Output of a DFT surrogate for materials that may not exist (not calculations).

Calculations on C8H10Cl2MnN4O2 (No. 15) with ML-r2SCAN+rVV10 and HSE06 yield an electronic polarizability αe of 25.9 Å³ per formula unit.

Calculations on Y6TeO12 (No. 148) with ML-r2SCAN yield an electronic polarizability αe of 29.7 Å³ per formula unit.